Machine-learning estimates, not calculations

* YPt2(111) with a V(110) overlayer: ML-estimated r2SCAN+rVV10 work of separation 4.88 J m-2
* hexagonal Co(10-11) with a VNi3(101) overlayer: ML-estimated r2SCAN+rVV10 work of separation 5.07 J m-2
* Ge4As2Te7(0001) with an YbHg(110) overlayer: ML-estimated r2SCAN+rVV10 (remark: this method failed a lab check: work of separation) work of separation 1.32 J m-2
* Cu2SiS3(010) with a RbDyS2(10-14) overlayer: ML-estimated r2SCAN+rVV10 work of separation 0.62 J m-2
* Mg2Si(111) with a NbRu(111) overlayer: ML-estimated r2SCAN+rVV10 (remark: this method failed a lab check: work of separation) work of separation 3.39 J m-2
* Ac(111) with a PdGe(111) overlayer: ML-estimated r2SCAN+rVV10 work of separation 2.7 J m-2
* orthorhombic BaTiO3(100) with a V(100) overlayer: ML-estimated r2SCAN+rVV10 (remark: this method failed a lab check: work of separation) work of separation 3.2 J m-2
* Mg3Nb6O11(10-10) with an Al(110) overlayer: ML-estimated r2SCAN+rVV10 (remark: this method failed a lab check: work of separation) work of separation 1.86 J m-2
* AlSb(111)B with a SnS(100) overlayer: ML-estimated r2SCAN+rVV10 work of separation 0.65 J m-2
* NiSi2(110) with a NbIr3(110) overlayer: ML-estimated r2SCAN+rVV10 work of separation 4.94 J m-2
* Cu3TaSe4(100) with an InGaN2(100) [wurtzite (11-20)] overlayer: ML-estimated r2SCAN+rVV10 work of separation 1.19 J m-2
* FeAs2(010) with an IrO2(101) overlayer: ML-estimated r2SCAN+rVV10 (remark: this method failed a lab check: work of separation) work of separation 1.73 J m-2
* YSi(001) with a Hf5Al3N(10-10) overlayer: ML-estimated r2SCAN+rVV10 work of separation 2.12 J m-2
* Pm-3m LuPd(100) on C2221 Y3TaO7(010): ML-estimated r2SCAN+rVV10 (remark: this method failed a lab check: work of separation) work of separation 1.49 J m-2
* Pm-3m FeCo(110) on P4/nmm WO3(001): ML-estimated r2SCAN+rVV10 (remark: this method failed a lab check: work of separation) work of separation 1.23 J m-2
* NaTmS2(10-14) with a Zr5Al3C(10-10) overlayer: ML-estimated r2SCAN+rVV10 (remark: this method failed a lab check: work of separation) work of separation 1.34 J m-2